A fitted model's guesses (not calculations).

Crystal  Space group  Theory  Largest frequency gap in the phonon band structure [1/cm]
ordered MgTe₀.₅Se₀.₅  #122  ML-r2SCAN+rVV10  57
lanthanum gallium chromium oxide (La₂GaCrO₆)  #14  ML-r2SCAN+U  45
FePd3  Fm-3m  ML-r2SCAN  0
zinc scandium tantalum oxide (Zn₂ScTaO₆)  #146  ML-r2SCAN  77
RbMnBr3  C2/m  ML-r2SCAN+rVV10  8
SnRh4Se4O4  F-43m  ML-r2SCAN  88
Ca3MgSi2O8  P21/c  ML-r2SCAN  225
Hf₃SiC₂  #194  ML-r2SCAN  224
indium chromium tin chloride (InCrSnCl₆)  #149  ML-r2SCAN+U+rVV10  26
radium nickel vanadium oxide (RaNi₂V₂O₈)  #148  ML-r2SCAN+U  291
KHCO2  Pnna  ML-r2SCAN  1143
titanium palladium arsenide (TiPdAs)  #189  ML-r2SCAN  9
CaMg₂Rh intermetallic  #62  ML-r2SCAN  10
magnesium titanium tin oxide (Mg₃TiSn₄O₁₃)  #166  ML-r2SCAN  9
calcium tantalum oxide (CaTa₂O₆)  #136  ML-r2SCAN  42
IrAuZn₂ intermetallic  #63  ML-r2SCAN  0
Ba₃In₂Te₄O₁₄  #123  ML-r2SCAN  56
barium aluminum tantalum oxide (Ba₂AlTaO₆)  #225  ML-r2SCAN  70
NiPd₅Zn₆ intermetallic  #65  ML-r2SCAN  0
nickel tungsten oxide (Ni₂WO₆)  #147  ML-r2SCAN+U  95
La2MnTiO6  Pnma  ML-r2SCAN+U  34
ordered Mg₀.₇₅Cd₀.₂₅O  #215  ML-r2SCAN+rVV10  35
yttrium bismuth sulfide (YBiS₃)  #11  ML-r2SCAN+rVV10  0
manganese cobalt boride (Mn₂Co₂₁B₆)  #225  ML-r2SCAN  106
NaMgCuSbSe₄  #44  ML-r2SCAN  13
C₁₀H₈Cl₂MnAs₂  #50  ML-r2SCAN+rVV10  1576
Rh(OH)₃  #176  ML-r2SCAN  2258
Ga₂SiO₄F₂  #62  ML-r2SCAN  130
lithium manganese fluoride (LiMnF₃)  #140  ML-r2SCAN+U  0
nickel manganese fluoride (Ni₂MnF₆)  #162  ML-r2SCAN+U  2
strontium gallium niobium oxide (Sr₂GaNbO₆)  #225  ML-r2SCAN  119
yttrium aluminum copper oxide (Y₂Al₂CuO₇)  #62  ML-r2SCAN+U  6